Machine-learning estimates, not calculations

We ran ML-predicted r²SCAN+rVV10 on V(110) grown on GdGaO3(100) (remark: this method failed a lab check: work of separation) and found that its interfacial work of separation is 3.1 J m-2.